| Crystal | Symmetry | Method | Estimated bandgap [eV] |
|---|---|---|---|
| monoclinic RbSr2CrCoF9 | Cc | ML-DFT-HSE06 | 4.68 |